Approximate values from a learned model for known or invented materials.

## ErWO4Cl (space group C2/m), O-on-Cl antisite
ML-r2SCAN with HSE06 band edges results
remark: further charges may be stable; 4f levels left out
transition level above valence band (+1/0): 1.42 eV

## cesium thallium gallium antimonide Cs6TlGaSb4 (space group P2_1/m), H in an interstitial position
ML-HSE06 results
remark: further charges may be stable
transition level above valence band (+1/0): 0.65 eV

## barium platinum oxide Ba5Pt2O9 (space group P321), N substituting for O
ML-r2SCAN with HSE06 band edges results
remark: further charges may be stable
transition level above valence band (+1/0): 0.43 eV

## sodium lithium selenide NaLiSe (space group Pnma), F substituting for Se
ML-DD-RSH-CAM results
remark: further charges may be stable
transition level above valence band (+1/0): 3.51 eV

## magnesium titanium sulfide MgTiS2 (space group P6_3/mmc), interstitial Ti
ML-HSE06 results
remark: further charges may be stable
transition level above valence band (+1/0): 0.89 eV

## Mg4Se3S (space group Pmn21), Br on S's site
ML-DD-RSH-CAM results
remark: further charges may be stable
transition level above valence band (+1/0): 4.44 eV

## ordered Sn0.75Ge0.25O2 (space group Immm), Al substituting for Ge
ML-DD-RSH-CAM results
remark: further charges may be stable
transition level above valence band (+1/0): 0.93 eV

## Ca2Ge3O8 (space group C2/m), Li substituting for Ca
ML-HSE06 results
remark: further charges may be stable
transition level above valence band (+1/0): 0.68 eV

## Ca3MgO4 (space group Cmmm), Cl on O's site
ML-HSE06 results
remark: further charges may be stable
transition level above valence band (+1/0): 5.57 eV

## RbScCr2O8 (space group C2/m), Cr vacancy
ML-HSE06 results
remark: further charges may be stable
transition level above valence band (+1/0): 2.82 eV

## MgGeP2 (space group Pna2_1), Ge-on-P antisite
ML-r2SCAN with HSE06 band edges results
remark: further charges may be stable
transition level above valence band (+1/0): 0.33 eV

## ScInO3 (space group Pnma), O vacancy
ML-HSE06 results
remark: further charges may be stable
transition level above valence band (+1/0): 3.07 eV

## strontium aluminum arsenide Sr3AlAs3 (space group Cmce), Sn substituting for As
ML-r2SCAN+rVV10 with HSE06 band edges results
remark: further charges may be stable
transition level above valence band (+1/0): 0.25 eV

## Bi2Se2S (space group R3m), Br substituting for S
ML-DD-RSH-CAM results
remark: further charges may be stable
transition level above valence band (+1/0): 1.06 eV

## HgIn4P4S (space group R3m), Cu in an interstitial position
ML-r2SCAN+rVV10 with HSE06 band edges results
remark: further charges may be stable
transition level above valence band (+1/0): 1.13 eV

## rubidium bismuth telluride RbBiTe2 (space group R-3m), Sn substituting for Bi
ML-HSE06 results
remark: further charges may be stable
transition level above valence band (+1/0): 0.64 eV

## barium bismuth niobium oxide Ba2BiNbO6 (space group R-3), Co substituting for Nb
ML-r2SCAN with HSE06 band edges results
remark: further charges may be stable
transition level above valence band (+1/0): 0.27 eV

## lithium tantalum oxide Li5TaO5 (space group C2/m), W substituting for Ta
ML-HSE06 results
remark: further charges may be stable
transition level above valence band (+1/0): 3.61 eV

## zinc sulfide ZnS (space group P6_3mc), interstitial Zn
ML-HSE06 results
remark: further charges may be stable
transition level above valence band (+1/0): 2.39 eV

## yttrium tantalum gallium nitride YTa3Ga8N14 (space group Cm), Ga-on-N antisite
ML-DD-RSH-CAM results
remark: further charges may be stable
transition level above valence band (+1/0): 2.50 eV

## Mg15H8Se3O8 (space group P-4), Si substituting for Se
ML-HSE06 results
remark: further charges may be stable
transition level above valence band (+1/0): 2.07 eV

## barium vanadium phosphide Ba2VP3 (space group Cmce), vanadium vacancy
ML-r2SCAN with HSE06 band edges results
remark: further charges may be stable
transition level above valence band (+1/0): 0.82 eV

## Be2Si2SnAsP4 (space group P-1), Si vacancy
ML-HSE06 results
remark: further charges may be stable
transition level above valence band (+1/0): 0.19 eV

## cesium lutetium zinc selenide CsLuZnSe3 (space group Cmcm), Cs-on-Zn antisite
ML-r2SCAN+rVV10 with HSE06 band edges results
remark: further charges may be stable
transition level above valence band (+1/0): 0.71 eV